Machine-learning estimates, not calculations

ML-predicted r²SCAN+rVV10 gives C2/c Li3TaO4(001) on I-4 ZnAl2Te4(100) a work of separation of 0.3 J/m².

ML-predicted r²SCAN+rVV10 gives P4/mmm FePd(001) on P4/mmm FePt(001) a work of separation of 6.1 J/m².

ML-predicted r²SCAN+rVV10 predicts that Cd(0001)/SiO2(110) (rutile type) (remark: this method failed a lab check: a work of adhesion's change between two substrates) has a work of separation of 0.5 J/m².

ML-predicted r²SCAN+rVV10 predicts that CaS(100) covered by HfH2(101) (remark: this method failed a lab check: work of separation) has a work of separation of 0.7 J/m².

ML-predicted r²SCAN+rVV10 predicts that TbZn(100) covered by Pd2B(010) has a work of separation of 3.4 J/m².

ML-predicted r²SCAN+rVV10 predicts that AgCl(100) covered by CeO2(111) has a work of separation of 0.6 J/m².

ML-predicted r²SCAN+rVV10 predicts that P4/mmm MnPt(101) on R-3c GaF3(0001) (remark: this method failed a lab check: work of separation) has a work of separation of 1.2 J/m².

ML-predicted r²SCAN+rVV10 gives TiCoSb(110) covered by Rh(110) (remark: this method failed a lab check: work of separation) a work of separation of 3.9 J/m².